Surrogate-model predictions

At the ML-predicted r²SCAN+rVV10 level, Pbcn W2C(010) on P63mc MgTe(10-10) (remark: this method failed a lab check: work of separation) shows a work of separation W$_{sep}$ of 1.78 J/m2. At the ML-predicted r²SCAN+rVV10 level, cubic Fe(100) deposited on hexagonal ScTe(10$\bar{1}$3) shows a work of separation W$_{sep}$ of 2.88 J/m2. At the ML-predicted r²SCAN+rVV10 level, cubic TaIr$_3$(100) deposited on cubic CoAl(110) shows a work of separation W$_{sep}$ of 5.22 J/m2. At the ML-predicted r²SCAN+rVV10 level, P42/mnm TaO2(110) on P-3m1 Co2AlSi2(0001) shows a work of separation W$_{sep}$ of 1.6 J/m2. According to ML-predicted r²SCAN+rVV10, CrSi2-type NbGe$_2$(0001) deposited on cubic Xe(110) (remark: this method failed a lab check: work of separation) has a work of separation W$_{sep}$ of 0.26 J/m2. According to ML-predicted r²SCAN+rVV10, rhombohedral RbYS$_2$(0001) deposited on tetragonal K$_2$PdCl$_4$(100) has a work of separation W$_{sep}$ of 0.67 J/m2. At the ML-predicted r²SCAN+rVV10 level, hexagonal Co(10$\bar{1}$0) deposited on orthorhombic BaCO$_3$(001) (remark: this method failed a lab check: work of separation) shows a work of separation W$_{sep}$ of 0.45 J/m2. At the ML-predicted r²SCAN+rVV10 level, tetragonal Fe$_2$B(101) deposited on cubic CsPbBr$_3$(110) (remark: this method failed a lab check: work of separation) shows a work of separation W$_{sep}$ of 0.65 J/m2.